A fitted model's guesses for known or invented materials (not calculations).

Task: estimate the ML-r2SCAN on a learned potential's paths result for Ge diffusion via vacancies in FeZr2Ge in P21/m, No. 11 (path: the easiest).
Answer: migration energy ΔE_m 1.62 eV